README: all listed values are machine-learned estimates of what the stated method would give and should not be cited as calculations or measurements. Some random noise has been added.

Estimated HSE06 puts the stepwise interstitial binding energy for the complex formed when an interstitial N atom joins the BV complex in Si (remark: all defects neutral) at 4.22 eV.
The estimated r2SCAN prediction for the solute segregation energy (energy with the dopant at its preferred interface site less that with it in the semiconductor) of the Si_Ge substitutional defect sitting between the ZrSi (FeB type) film and the Ge(110) surface (remark: an idealized interface) is 0.23 eV.
Estimated incremental binding energy (separate cluster and interstitial minus the combined complex, all neutral) for an interstitial vanadium atom trapped by a vacancy decorated with four Se on adjacent substitutional sites in Si (Fd-3m) (estimated HSE06): 0.2 eV.
What does estimated HSE06 give for the neutral-state binding energy of a defect pair in SnO (P4/nmm) with interstitial Nb next to the Bi-on-O substitution? about -0.01 eV.
